{"formula": "monoclinic CuGa4Al", "sg": "C2/m", "xc": "ML-r2SCAN", "reflectance (650 nm) [%]": 79.9}
{"formula": "Zn0.25Mg0.75S0.4375Te0.5625/ZnTe0.1875Se0.8125 interface on GaAs(001)", "xc": "ML-HSE06 + spin-orbit coupling", "predicted second layer's gap [eV]": 2.05}